These calculated values have been blurred a little, so none is exact.

The entry for the interface of CdMgTe (Cd fraction 0.0625) with CdMgTe (Cd fraction 0.5625), coherently strained to (001)-oriented CdTe records the approximate HSE06 + spin-orbit coupling ΔEc (Cd0.5625Mg0.4375Te relative to Cd0.0625Mg0.9375Te) as -0.58 eV.
With the approximate DFT-r2SCAN functional, the E_bind for (B_Si-N_O)[−1] formed from B_Si[−1] + N_O[0] (energy released on pairing) for a pair made of a N antisite on the O site and B substituting for Si in sinoite (Si2N2O) works out to about 0.42 eV.
The approximate DFT-r2SCAN functional places the GB segregation energy at the energetically preferred site for Ta alloyed with Mg (T = 850 K) at about -0.38 eV.
In the case of interstitial Cu at the Al0.25Ga0.75As/GaAs(001) interface (areal density 1.56 × 10¹⁴ cm⁻²), the impurity segregation energy (interface minus bulk Al0.25Ga0.75As) from approximate DFT-r2SCAN is about 0.0 eV.
For a system consisting of P6_3/mmc molybdenum diselenide (0001) with a P-3c1 Mg4Nb2O9 (0001) overlayer, the approximate r²SCAN+rVV10 with HSE06 band edges ΔEc (Mg4Nb2O9 relative to MoSe2) is about 3.57 eV.
The approximate DFT-r2SCAN functional places the impurity energy at the interface relative to the Ge interior for the Si0.5Ge0.5/Ge(001) heterojunction with an interfacial Ge or Si atom replaced by C (areal density 0.78 × 10¹⁴ cm⁻²) (remark: the alloy is an ordered stand-in) at -0.2 eV.
Property: E_bind for neutral pair from neutral constituents (energy released on pairing); system: S on Ge's site next to Si on Ge's site in diamond-cubic Ge (Fd-3m); approximate DFT-HSE06 value: 0.3 eV.
Note that the approximate DFT-HSE06 maximum saddle-point energy of jumps in which the solute moves for diffusion of O-site C via O vacancies in zircon-type HfSiO4 (No. 141, -2 charge state) (remark: At the highest saddle the closed shell isn't the lowest electronic state) is about 3.40 eV.
Based on approximate DFT-r2SCAN, the diffusion activation energy for W migration by the vacancy mechanism in Ni (Fm-3m, fcc, on Ni's site, paired with a vacancy of Ni) is estimated at about 2.4 eV.
Turning to vanadium migration by the vacancy mechanism in Ta (Im-3m, bcc, on Ta's site, paired with a vacancy of Ta), the approximate DFT-r2SCAN impurity-vacancy binding energy (positive for attraction) amounts to about 0.18 eV.
